Properties predicted by machine learning for materials that may not exist:

rhombohedral GeRu2V2(10-17) slab (R-3m); ML-r2SCAN; workfunction 4.35 eV
tetragonal AuBaSe3Y (P4/mmm), point defect V_Se, in the growth limit that most favours this defect; ML-r²SCAN with HSE06 band edges (remark: further charges may be stable); formation energy (EF = Eg/2) 1.74 eV
tetragonal Hf2Pd2RhSb (I-42d); ML-r2SCAN; hole effective mass 0.64 m0
Ta2Si on a Ga2AsP(001) substrate; ML-r²SCAN with HSE06 band edges (remark: this method failed a lab check); n-type SBH 0.97 eV
tetragonal O4Sn5Te(001) slab (I4/m); ML-r2SCAN; IP 4.61 eV
tetragonal TaMoN(001) on top of cubic TiPtSn(100), coincidence cell 2; ML-r²SCAN+rVV10 with HSE06 band edges (remark: this method failed a lab check); n-type SBH 0.74 eV
ZrCrS (Cmmm); ML-r2SCAN; predicted electronic band gap 0.00 eV
orthorhombic Mg3Pd5 (Cmmm), point defect V_Mg (q = 0), Mg-rich conditions; ML-r2SCAN; formation enthalpy 2.75 eV